# ML estimates for materials that may not exist (not simulated directly)

With ML-r2SCAN+rVV10 shifted to the HSE06 gap, we obtain for rhombohedral LiYS2 (lithium yttrium sulfide) [R-3m] a n(E ⊥ c) at 589 nm of 2.4.